Estimated by a model fitted to DFT

rutile GeO2, +2 state of interstitial Fe atoms
functional: ML-predicted HSE06
migration barrier: 0.66 eV

Ag [Fm-3m], substitutional Ta on the Ag sublattice diffusing with a Ag vacancy, fcc
functional: surrogate r2SCAN
migration barrier: 0.64 eV

ZrO2, vacancy-assisted Fe on Zr sites (with V_Zr) in charge state 0, tetragonal
functional: estimated r2SCAN
energy barrier for diffusion (excluding formation): 3.19 eV

ZnS [F-43m], Sn_Zn with a neighbouring V_Zn [0], zinc-blende
functional: ML-predicted r2SCAN
diffusion barrier: 1.65 eV

Ge, Mn_int(0), diamond-cubic
functional: ML-predicted HSE06
diffusion barrier: 0.32 eV

ZnTe, Pd(i) [0], zinc-blende
functional: ML-predicted r2SCAN
migration energy: 0.39 eV

wurtzite AlN, Pd(i) in the +1 charge state
functional: ML-estimated r2SCAN
migration barrier: 0.92 eV

ZnSe, interstitial Sn atom in the 0 charge state, zinc-blende
functional: ML-predicted r2SCAN
migration barrier: 0.67 eV

MgO, interstitially diffusing Pt [+2], rock-salt
functional: ML-r2SCAN
hopping barrier for long-range diffusion: 1.19 eV

SnO, interstitial Fe atoms [+2], tetragonal
functional: ML-r2SCAN
migration barrier: 0.66 eV

monoclinic HfO2, diffusing Fe interstitials in charge state +3
functional: ML-estimated r2SCAN
rate-limiting migration barrier: 3.34 eV

ZnO, interstitial Si atom with charge 0, wurtzite
functional: estimated HSE06
kinetic barrier to long-range diffusion: 0.98 eV

CdTe [F-43m], Sb_Cd with a neighbouring V_Cd carrying total charge -2, zinc-blende
functional: surrogate HSE06
activation energy for migration: 1.41 eV

Sc2O3, Be on interstitial sites carrying total charge +2, bixbyite
functional: ML-r2SCAN
migration enthalpy: 1.91 eV

CaF2, Se_F bound to a nearest-neighbour F vacancy carrying total charge 0, fluorite-type
functional: estimated HSE06
migration barrier: 1.98 eV

wurtzite BeO, Ga_O-V_O pair carrying total charge -1
functional: estimated HSE06
migration barrier: 4.71 eV